Estimated by a model fitted to DFT

Q: What does ML-predicted r²SCAN+rVV10 give for P42/mnm ZnSb2O6(101) on F-43m BAs(110)?
A: The work of separation is 1.74 J/m².